Please note that all values here are machine-learned estimates of the indicated method's results, not actual calculations or measurements. Some random noise has been added.

For reference, the ML-estimated r²SCAN interface segregation energy (referenced to the dopant inside the semiconductor, negative if the best interface site attracts it) for a single Ga atom replacing Si placed at the TaB2 (AlB2 type)-on-Si(100) interface (remark: an idealized interface) is -0.70 eV.
Modelling an interface between YGe and SiGe(110) containing a single Ti interstitial (remark: an idealized interface) with ML-estimated r²SCAN, one finds that the dopant segregation energy (positive if the dopant prefers the semiconductor interior to every interface site) is -1.2 eV.
Applied to interstitial Li at the plane of contact between VN (rock salt) and Si(110) (remark: an idealized interface), ML-estimated r²SCAN gives the interface segregation energy (referenced to the dopant inside the semiconductor, negative if the best interface site attracts it) as -0.67 eV.
For reference, the ML-estimated r²SCAN interfacial segregation energy for the Ca5Ge3 (relaxed from COD 1525750)/Si(110) interface with one Mn atom in an interstitial position (remark: an idealized interface) is about -1.7 eV.
When Ru at an interstitial site at the Sb/SiGe(100) interface (remark: an idealized interface) is treated with ML-estimated r²SCAN, the segregation energy (best interface site versus semiconductor bulk, negative values favour pile-up) is -1.3 eV.
The segregation energy (final minus initial energy as the dopant leaves the semiconductor interior for the best interface site) for one Pt atom in an interstitial position in the interfacial region of Zr0.9Al0.1O1.95/Si(100) (remark: an idealized interface; a learned potential made the glass), according to ML-estimated r²SCAN, is -0.37 eV.
What does ML-estimated r²SCAN give for the solute segregation energy (energy with the dopant at its preferred interface site less that with it in the semiconductor) of substitutional Mg at the interface between ErSi (CrB type) and Ge(100) (remark: an idealized interface)? -1.3 eV.
The segregation energy per atom (most stable interface position minus a position inside the semiconductor) that ML-estimated r²SCAN assigns to the Ga-on-Si substitution at the buried interface of Y-covered SiGe(100) (remark: an idealized interface) is -0.76 eV.
ML-estimated r²SCAN puts the segregation energy (best interface site versus semiconductor bulk, negative values favour pile-up) for Zn (hcp) on Si(111) with the Ti interstitial at the interface (remark: an idealized interface) at -1.7 eV.
When the Ti_i defect at an interface site in the TaRu (relaxed from COD 1523017)/Si(111) stack (remark: an idealized interface) is treated with ML-estimated r²SCAN, the interface segregation energy is -2.6 eV.
